A fitted model's guesses (not first-principles results).

Formula  Symmetry  Functional  Electronic part of the relative permittivity (εel)
triclinic CoK2Te3As2  #1  ML-HSEsol  7.65